Formula, Symmetry, Functional, Result
Ba3SrTi9SnGe2O28, No. 143, ML-r²SCAN, hole effective mass 10 m_0
Y3ScTe6, No. 148, "an ML model of a calculation of effective masses (r2SCAN on HSE06's structure, without spin-orbit coupling)", average hole effective mass 0.5 m_0
GeW2O7, P21, ML-r2SCAN+U, hole effective mass 1.9 m_0
Ge2OF5, C2/m, ML-r²SCAN, hole effective mass 2.6 m_0
Gd6Zn6SO18, No. 15, ML-r²SCAN, hole effective mass 2.9 m_0
BaLaS2F, No. 129, ML-r2SCAN+rVV10, hole effective mass 2.1 m_0
BaNb4GeO14, No. 144, ML-r²SCAN, hole effective mass 7 m_0
Cu2AlBTe4, No. 82, ML-r2SCAN+rVV10, hole effective mass 0.4 m_0
MoO(OH), No. 11, ML-r2SCAN+U, hole effective mass 3.0 m_0
Cs3Na(O2)4, I-42m, ML-r2SCAN+rVV10, hole effective mass 14 m_0
LiCaP3O9, P-1, ML-r²SCAN, hole effective mass 10 m_0
SrCo2O4, No. 62, ML-r²SCAN, hole effective mass 6 m_0
Sr2CaWO6, No. 225, ML-r²SCAN, hole effective mass 2.4 m_0
Cu3B2O6, No. 2, ML-r2SCAN+U, hole effective mass 6 m_0
KAl11O17, No. 40, ML-r²SCAN, hole effective mass 7 m_0
Tl2PbBiIn3S8, No. 12, "ML-r2SCAN, without spin-orbit coupling, averaged at 300 K, over all directions", average hole effective mass 0.5 m_0